(0001)-oriented Sn<sub>2</sub>CuIr surface [P-3m1] by ML-PBEsol => workfunction 4.28 eV
RaNpO4 [Cmmm] by ML-r2SCAN => predicted bandgap energy 1.42 eV
ZrO<sub>2</sub>/crystalline NbTaN<sub>2</sub> interface by ML-r2SCAN (remark: a learned potential made the glass; this method failed a lab check) => WF_eff 3.89 eV
(110)-oriented ZnCaGeSe<sub>4</sub> surface [Ama2] by ML-r2SCAN => ionisation energy 6.27 eV
AgCoSb4Se8 [F-43m] by ML-r2SCAN => formation enthalpy -0.21 eV/atom
Ba6PdN2 [C2/m], (10-1) surface by ML-r2SCAN => workfunction 2.34 eV
amorphous Si24Ge12Se64 by ML-r2SCAN+rVV10 (remark: a learned potential made the glass) => density 3.53 g cm⁻³
Bi<sub>3</sub>As<sub>2</sub>S [P-3m1] by ML-r2SCAN => electron-phonon resistivity at 300 K 63 μΩ-cm
PbBr<sub>2</sub> homobilayer by ML-r2SCAN+rVV10 (remark: this method failed a lab check) => separation work 0.200 J/m²
(10-10)-oriented Os<sub>3</sub>VC<sub>2</sub> surface [P6<sub>3</sub>/mmc] by ML-PBEsol => workfunction 5.16 eV
K<sub>2</sub>MnCr<sub>2</sub>O<sub>8</sub>·2H<sub>2</sub>O [P-1] by ML-HSE06 => predicted bandgap energy 2.59 eV
(11-1)-oriented K<sub>4</sub>Cs<sub>2</sub>Se<sub>2</sub>O<sub>5</sub> surface [C2/m], from the bulk band edges by ML-HSE06 => ionisation energy 3.26 eV
(0001)-oriented MoNb<sub>4</sub>Al<sub>2</sub>Hf surface [R-3m] by ML-r2SCAN => specific surface energy 2.28 J/m²
(010)-oriented NiSn<sub>5</sub>Fe<sub>3</sub>Si<sub>3</sub> surface [Pmn2<sub>1</sub>] by ML-RPBE => E<sub>ad</sub> of H using RPBE -0.09 eV
amorphous S85Sr15 oxynitride with 9% N by ML-r2SCAN (remark: a learned potential made the glass) => ΔE<sub>form</sub> -2.08 eV/atom
monoclinic Rb2Ag2CeS4 [C2/m] by ML-r2SCAN+rVV10 => formation enthalpy -1.32 eV/atom